Values estimated by a neural network for real and hypothetical materials (not first-principles results).

Calculations on Li2NbAs7O19 (space group Pnma) with ML-r2SCAN yield an average LTC at room temperature excluding isotope scattering, from r2SCAN Boltzmann transport calculations of 1.59 W/mK.
Calculations on Ga$_{0.6}$Si$_{0.4}$N$_{1.13}$ on a GaN substrate with ML-r2SCAN with hybrid band edges (remark: a learned potential made the glass; this method failed a lab check) yield a conduction-band offset (Ga$_{0.6}$Si$_{0.4}$N$_{1.13}$ minus GaN) of 0.85 eV.
Calculations on the (10-12) surface of hexagonal Hf$_2$In$_2$N (space group P-6m2) with ML-r2SCAN yield a work function of 3.85 eV.
With ML-r2SCAN, we obtain for the Al–Ir antisite pair in orthorhombic Al$_2$IrO$_5$ (space group Cmcm) (charge: 0) an E$_f$ (close antisite pair) of 0.63 eV.